These calculated values have been blurred a little, so none is exact.

The approximate r2SCAN prediction for the segregation energy (from the interior of Si0.5Ge0.5) of the Si0.5Ge0.5/Si(111) heterostructure with an interfacial Ge or Si atom replaced by Be (1.95×10¹⁴ per cm²) (remark: the alloy is an ordered stand-in) is 0.07 eV.
Approximate r2SCAN segregation energy per defect for a Σ13(134) GB in W containing an interstitial H impurity in cavity 2: -1.1 eV.
Evaluating the electron barrier for ML tin disulfide/platinum(110) (remark: the sheet didn't stay whole; this method failed a lab check: a barrier's change between two contacts, against spectra) with approximate r²SCAN+rVV10 with HSE06 band edges gives about 0.4 eV.
For Ca_{i} migration in GaSb (gallium(III) antimonide) (F-43m, zinc-blende, charge state +2), the migration barrier (in all three dimensions) at the approximate HSE06 level of theory is about 1.41 eV.
Using approximate HSE06+SOC, we find that the shift of the electron barrier for the B-doped a-Ti0.50(Si,Ge)0.50/Si0.5Ge0.5 contact (sample 3, dopant on Ge site 3 in plane 4, with 3 Ge and 1 Si neighbors) is about 0.70 eV.
We consider vacancy-assisted diffusion of substitutional gold on molybdenum sites in Mo (molybdenum) (Im-3m, bcc), for which the approximate r2SCAN activation energy of diffusion is 3.87 eV.
Approximate HSE06 | Ge on La's site next to a vacancy of La in hexagonal La2O3 (P-3m1) (remark: the host may rearrange around Ge_La–v_La(+1); the host may rearrange around Ge_La–v_La(0); Ge_La–v_La can rearrange into a lower defect) | transition level below conduction band (+1/0) | 3.91 eV
What does approximate r2SCAN give for the metastable transition level above valence band (0/-1) of the N_{O}–Mg_{Al} center in rhombohedral perovskite lanthanum aluminum oxide (remark: Mg_Al–N_O(0) is lower with its parts further apart)? 0.4 eV.
The approximate r²SCAN+rVV10 value of the work of separation for Fd-3m MgCu2(110) on F-43m SiGe(110) (remark: this method failed a lab check: work of separation) is 2.75 J/m².
As for InAs0.625Sb0.375/GaSb on GaSb(001) (remark: a layer has next to no gap), the hole barrier from the first layer into the second with approximate HSE06+SOC comes out at -0.29 eV.
With exchange and correlation described by approximate r²SCAN with HSE06 band edges, the electron barrier for Be on H-terminated diamond(111) (remark: this method failed its lab check) is 4.73 eV.
